# Output of a DFT surrogate (not first-principles results)

Sr$_{5}$(AsO$_{4}$)$_{3}$F apatite, migration of the Sr vacancy, ion charge: 2, path: the easiest / ML-HSE06 on a learned potential's paths / migration barrier 1.43 eV
PbTaSe$_{2}$ (P-6m2, No. 187), migration of the Pb vacancy, path: the easiest / ML-r2SCAN+rVV10 on a learned potential's paths / migration barrier 0.69 eV
ZrTiV$_{2}$O$_{6}$ (R3, No. 146), migration of the Zr vacancy, ion charge: 3, path: the easiest / ML-HSE06 on a learned potential's paths / migration barrier 2.24 eV
CrTa$_{3}$ (Fm-3m, No. 225), migration of the Ta vacancy, path: the easiest / ML-r2SCAN on a learned potential's paths / migration barrier 1.04 eV
TiZn (Fd-3m, No. 227), migration of the Ti vacancy, path: the easiest / ML-r2SCAN on a learned potential's paths / migration barrier 0.66 eV
Nb$_{5}$P$_{3}$ (Ia-3d, No. 230), migration of the Nb vacancy, path: the easiest / ML-r2SCAN on a learned potential's paths / migration barrier 2.04 eV
Ga8SnAs7 (F-43m), Ga migration by the interstitial mechanism, charge: 3, path: the easiest / ML-r2SCAN on a learned potential's paths / migration barrier 0.66 eV
Ti$_{5}$Rh$_{4}$Pt (P4/mmm, No. 123), Rh diffusing interstitially, path: the easiest / ML-r2SCAN on a learned potential's paths / migration barrier 0.64 eV
ZnPdF$_{6}$ (R-3, No. 148), migration of the F vacancy, ion charge: -1, path: the easiest / ML-HSE06 on a learned potential's paths / migration barrier 0.96 eV
Hf$_{3}$SnO$_{8}$ (P2, No. 3), migration of the O vacancy, ion charge: -2, path: the easiest / ML-HSE06 on a learned potential's paths / migration barrier 1.12 eV
Ba$_{2}$MgSbAs (Cmc2$_{1}$, No. 36), Ba diffusing interstitially, ion charge: 3, path: the easiest / ML-r2SCAN+rVV10 on a learned potential's paths / migration barrier 0.65 eV
GdPuO$_{4}$ (I4$_{1}$/amd, No. 141), migration of the Pu vacancy, ion charge: 2, path: the easiest / ML-r2SCAN on a learned potential's paths / migration barrier 3.03 eV
CdNiO$_{2}$ (Cmcm, No. 63), migration of the Cd vacancy, ion charge: 2, path: the easiest / ML-r2SCAN+U on a learned potential's paths / migration barrier 0.80 eV
Cs$_{2}$C$_{9}$ (P6/mmm, No. 191), C diffusing interstitially, path: the easiest / ML-r2SCAN on a learned potential's paths / migration barrier 0.94 eV
YGe$_{2}$N$_{3}$ (P6$_{3}$22, No. 182), Ge diffusing interstitially, ion charge: 2, path: the easiest / ML-HSE06 on a learned potential's paths / migration barrier 0.71 eV
Ba$_{2}$CuO$_{3}$ (Immm, No. 71), migration of the O vacancy, ion charge: -2, path: the easiest / ML-r2SCAN on a learned potential's paths / migration barrier 1.10 eV